Machine-learning estimates for materials that may not exist:

Crystal	Method	Remark	Schottky barrier height for electrons [eV]
ZnO(0001) covered by Ta3Sn	ML-r2SCAN with HSE06 band edges	this method failed a lab check	-0.69